Estimated by a model fitted to DFT

We ran ML-predicted r²SCAN+rVV10 on a film of Cu(001) on B-terminated Ta2B(001) (CuAl2 structure) (remark: this method has passed no lab check, and failed one on pairs that react) and found that its ideal work of separation (W_sep) is 3.9 J m-2.
When the Mg(0001)/B13C2(01-12) interface is calculated with ML-predicted r²SCAN+rVV10, the separation work is 2.7 J m-2.
We ran ML-predicted r²SCAN+rVV10 on the PtGe(001)/MnAs(10-10) interface and found that its separation work is 2.1 J m-2.
We ran ML-predicted r²SCAN+rVV10 on P6/mmm YB2(10-10) on I4/mmm WSi2(001) and found that its separation work is 4.4 J m-2.
When Pnma Pt3Ge2(101) on Pnma Cd2GeAs4(001) is calculated with ML-predicted r²SCAN+rVV10 (remark: this method failed a lab check: work of separation), the separation work is 1.2 J m-2.
We ran ML-predicted r²SCAN+rVV10 on I4/m XeIF7(001) on I41/a SrMoO4(001) and found that its separation work is 0.2 J m-2.
We ran ML-predicted r²SCAN+rVV10 on P-3m1 HfS2(0001) on Immm CsS(011) and found that its separation work is 0.3 J m-2.
We ran ML-predicted r²SCAN+rVV10 on the Ir2P(111)/Pt(100) interface and found that its separation work is 4.1 J m-2.